We used a machine-learned model to estimate what the named method would give for every value below; these are not calculations or measurements. Some random noise has been added.

We report the surrogate r2SCAN meta-GGA segregation energy (dopant energy at the best interface site minus that inside the semiconductor) for a substitutional In atom at the plane of contact between alpha-FeSi2 and Si(001) (remark: an idealized interface) as -2.1 eV.
Checked the surrogate r2SCAN meta-GGA interface segregation energy (referenced to the dopant inside the semiconductor, negative if the best interface site attracts it) for ScRu (relaxed from COD 1523180) on Si(001) with an interstitial Fe atom at the interface (remark: an idealized interface) and got -2.5 eV.
For a system consisting of a single Mo interstitial at the W/Si(001) interface (remark: an idealized interface), the surrogate r2SCAN meta-GGA best-site segregation energy (interface minus semiconductor interior) is -2.32 eV.
Based on surrogate r2SCAN meta-GGA, the segregation energy per dopant atom for an interface between Nb (bcc) and Si(110) containing an extra O atom between lattice sites (remark: an idealized interface) is estimated at about -0.8 eV.
The short answer is that the surrogate r2SCAN meta-GGA dopant segregation energy (positive if the dopant prefers the semiconductor interior to every interface site) for the Pd2Ge/Si(111) heterointerface hosting a single N interstitial (remark: an idealized interface) is about -1.0 eV.
For the dopant segregation energy for the Hf interstitial located at the SiGe(110)/IrGe boundary (remark: an idealized interface), the surrogate r2SCAN meta-GGA value is -3.0 eV.
In the case of an extra H atom between lattice sites at the junction of Ni2Ge and Ge(110) (remark: an idealized interface), the bulk-to-interface transfer energy (dopant energy at the best interface site minus that in the semiconductor) from surrogate r2SCAN meta-GGA is -1.4 eV.
For reference, the surrogate r2SCAN meta-GGA dopant segregation energy (best interface site relative to the semiconductor interior, negative if the interface is preferred) for the Mo interstitial located at the SiGe(110)/Ir boundary (remark: an idealized interface) is about -2.2 eV.
For Nb3Au2 on Ge(111) with an extra Cr atom between lattice sites at the interface (remark: an idealized interface), the segregation energy (energy change on moving the dopant from inside the semiconductor to its most stable interface site) at the surrogate r2SCAN meta-GGA level of theory is -2.3 eV.
Surrogate r2SCAN meta-GGA | substitutional Te on the Si site at the Si(110) face beneath a layer of WGe2 (remark: an idealized interface) | interface segregation energy (lowest-energy interface site minus semiconductor bulk site) | about -1.8 eV
The surrogate r2SCAN meta-GGA functional places the segregation energy per atom (most stable interface position minus a position inside the semiconductor) for Nb at an interstitial site at the Cr3Si/Si(110) interface (remark: an idealized interface) at -2.05 eV.
Surrogate r2SCAN meta-GGA | interstitial Ti at the junction of Zr2Si and Ge(111) (remark: an idealized interface) | bulk-to-interface transfer energy (dopant energy at the best interface site minus that in the semiconductor) | about -2.9 eV
Turning to a single Pd interstitial at an interface site in the Ta2Co (relaxed from COD 1524529)/Si(111) stack (remark: an idealized interface), the surrogate r2SCAN meta-GGA interface segregation energy (lowest-energy interface site minus semiconductor bulk site) amounts to -1.51 eV.
For one Ni atom in an interstitial position at the interface of Hf on SiGe(001) (remark: an idealized interface), we find the surrogate r2SCAN meta-GGA interfacial segregation energy (energy at the preferred interface site, taking the semiconductor interior as zero) to be -2.2 eV.
Surrogate r2SCAN meta-GGA predicts the solute segregation energy (energy with the dopant at its preferred interface site less that with it in the semiconductor) for an interface between W and Si(111) containing the S interstitial (remark: an idealized interface) to be -2.21 eV.
